Estimated by a model fitted to DFT

Crystal & Method & Remark & Result \\
\hline
tetragonal V₈N (100) grown on rhombohedral CuInO₂ (112̄0) & surrogate r2SCAN+rVV10 & this method failed a lab check: work of separation & ideal work of separation (W_sep) 3.7 J/m^2 \\
P-3m1 Ti2O(0001) on Pnma Ba3GeO(010) & surrogate r2SCAN+rVV10 & this method failed a lab check: work of separation & ideal work of separation (W_sep) 1.5 J/m^2 \\
CuPd(110) on Li2CO3(001) (zabuyelite structure) & surrogate r2SCAN+rVV10 & this method failed a lab check: a work of adhesion's change between two substrates & separation work 0.5 J/m^2 \\
monoclinic SrBi₂O₄ (100) grown on orthorhombic Sc₂Te₃ (001) & surrogate r2SCAN+rVV10 & - & ideal work of separation (W_sep) 0.7 J/m^2 \\
orthorhombic ScGe (111) grown on hexagonal SrAgP (101̄0) & surrogate r2SCAN+rVV10 & this method failed a lab check: work of separation & ideal work of separation (W_sep) 1 J/m^2 \\
Fm-3m Ag(111) on P-6m2 NbN(10-10) & surrogate r2SCAN+rVV10 & - & ideal work of separation (W_sep) 1.4 J/m^2 \\
Pnma BeAl2O4(101) on P63mc ZnO(11-20) & surrogate r2SCAN+rVV10 & - & ideal work of separation (W_sep) 1.6 J/m^2 \\
tetragonal BaNb₄O₆ (001) grown on tetragonal SnO (001) & surrogate r2SCAN+rVV10 & this method failed a lab check: work of separation & ideal work of separation (W_sep) 0.6 J/m^2 \\
fcc Co (111) grown on hexagonal WC (101̄0) & surrogate r2SCAN+rVV10 & - & ideal work of separation (W_sep) 4.9 J/m^2 \\
tetragonal Zr₅Te₄ (100) grown on tetragonal PaAs₂ (001) & surrogate r2SCAN+rVV10 & - & ideal work of separation (W_sep) 0.5 J/m^2 \\
L10 NbIr (110) grown on tetragonal MgSiAs₂ (101) & surrogate r2SCAN+rVV10 & this method failed a lab check: work of separation & ideal work of separation (W_sep) 2.9 J/m^2 \\
delafossite PtCoO₂ (011̄2) grown on fcc Pt (111) & surrogate r2SCAN+rVV10 & - & ideal work of separation (W_sep) 2.5 J/m^2 \\
fcc Pt (100) grown on hexagonal LaBr₃ (112̄0) & surrogate r2SCAN+rVV10 & this method failed a lab check: work of separation & ideal work of separation (W_sep) 0.7 J/m^2 \\
rhombohedral LaCuO₃ (112̄0) grown on cubic LiBr (110) & surrogate r2SCAN+rVV10 & this method failed a lab check: work of separation & ideal work of separation (W_sep) 1 J/m^2 \\
cubic Co₂MnSi (110) grown on AlB2-type YSi₂ (101̄0) & surrogate r2SCAN+rVV10 & - & ideal work of separation (W_sep) 3 J/m^2 \\
A15 Cr₃Si (111) grown on 413 MAX phase AlTi₄N₃ (0001) & surrogate r2SCAN+rVV10 & - & ideal work of separation (W_sep) 4.9 J/m^2 \\
hcp Tl (0001) grown on cubic CdTe (111)B & surrogate r2SCAN+rVV10 & this method failed a lab check: work of separation & ideal work of separation (W_sep) 0.6 J/m^2 \\
rhombohedral Bi₄Se₃ (0001) grown on rhombohedral La₄Ti₃O₁₂ (0001) & surrogate r2SCAN+rVV10 & this method failed a lab check: work of separation & ideal work of separation (W_sep) 0.4 J/m^2 \\
orthorhombic RuB₂ (001) grown on Heusler Co₂MnSn (100) & surrogate r2SCAN+rVV10 & - & ideal work of separation (W_sep) 4.7 J/m^2 \\
monoclinic Pt₃Si (111̄) grown on hexagonal BeO (0001)A & surrogate r2SCAN+rVV10 & this method failed a lab check: work of separation & ideal work of separation (W_sep) 2.3 J/m^2 \\
CoAl(110) on K-ended KMgF3(001) (cubic perovskite structure) & surrogate r2SCAN+rVV10 & this method failed a lab check: a work of adhesion's change between two substrates & separation work 0.3 J/m^2 \\
tetragonal PbTiO₃ (100) grown on zinc-blende BeTe (110) & surrogate r2SCAN+rVV10 & - & ideal work of separation (W_sep) 0.6 J/m^2 \\
hexagonal NiAs (101̄1) grown on orthorhombic W₂C (101) & surrogate r2SCAN+rVV10 & - & ideal work of separation (W_sep) 3.6 J/m^2 \\
cubic Mo₃Ga (110) grown on cubic ThN (100) & surrogate r2SCAN+rVV10 & - & ideal work of separation (W_sep) 3.1 J/m^2 \\